Provenance: each value below was estimated by a machine-learned model emulating the named method, and none was calculated or measured. Some random noise has been added.

For the work of separation for rhombohedral perovskite-type LaAlO3(10-10) covered first with 11.4 Cl atoms per square nanometre and then with NiAl(110) (remark: this method failed a lab check: a work of adhesion's change between two substrates), the estimated r2SCAN+rVV10 value is 0.7 J/m².
Note that the estimated r2SCAN+rVV10 work of separation (relaxed separated slabs minus the joined interface, per unit area, with the impurity on its preferred side) for TiN(001) on NbB(010) (CrB structure) with O at a coverage of 1/3 ML between them (remark: this method has passed no lab check, and failed one on pairs that react) is 2.0 J/m².
In the case of Pb(111) on Sr-ended SrVO3(001) (cubic perovskite structure) with a sheet density of 3.4e14 Cl atoms per cm² between them (remark: not checked against measurements), the relaxed adhesion energy (work per area to split the interface, minimized over which surface keeps the impurity) from estimated r2SCAN is 0.01 J/m².
The estimated r2SCAN data give the interfacial work of separation for Ir(111) on ReB2(10-10) (rhenium diboride structure) with Si at a dose of 4.6e14 cm^-2 between them (remark: not checked against measurements) as 2.9 J/m2.
This section concerns baddeleyite-type ZrO2(111) covered first with an amount of H equivalent to 0.62 ML and then with Cr(110) (remark: not checked against measurements), whose relaxed work of adhesion in estimated r2SCAN is about 1.19 J/m2.
The entry for a film of TiAl(101) on Al-ended V2AlC(0001) (211 MAX structure) with 0.14 ML of F at the interface (remark: not checked against measurements) records the estimated r2SCAN relaxed interfacial work of separation as 1.99 J/m².
Within estimated r2SCAN+rVV10, the work of separation after relaxation for the interface between Tl(0001) and rock salt-type KBr(001) containing Mg at 8.6 atoms per nm² (remark: this method failed a lab check: a work of adhesion's change between two substrates) comes to 0.52 J/m².
[estimated r2SCAN] The interfacial work of separation (both surfaces relaxed, impurity retained by the one that binds it more strongly) for RuAl(110) bonded to W-ended WC(0001) (tungsten carbide structure) with a sheet density of 4.8e14 S atoms per cm² in between (remark: not checked against measurements) is 1.2 J/m².
With the estimated r2SCAN+rVV10 functional, the relaxed work of adhesion for Bi(0001) deposited over H at 5.9 atoms per nm² on calcium hexaboride-type LaB6(111) (remark: this method has passed no lab check, and failed one on pairs that react) works out to about 0.3 J/m².
Result for Hf-ended aluminium diboride-type HfB2(0001) coated with Sb(0001), with 6.9 S atoms per square nanometre at the boundary (remark: this method has passed no lab check, and failed one on pairs that react), estimated r2SCAN+rVV10 level, relaxed interfacial work of separation: 0.4 J/m2.
Estimated r2SCAN+rVV10 relaxed work of adhesion for the interface between Ag(111) and TaN-ended ε-Fe2N-type Ta2N(-12-11) containing 1.3e15 Cl atoms per square centimetre (remark: this method has passed no lab check, and failed one on pairs that react): about 0.6 J/m2.
In the case of an interface holding an amount of Al equivalent to 0.92 ML between Nb(110) and scheelite-type LiYF4(101) (remark: this method failed a lab check: a work of adhesion's change between two substrates), the work of separation after relaxation from estimated r2SCAN+rVV10 is 0.85 J/m2.
[estimated r2SCAN] The relaxed work of adhesion for a film of Ag(111) on rutile-type IrO2(110) with Si impurities at 1.0e15 cm⁻² at the interface (remark: not checked against measurements) is 1.1 J/m².
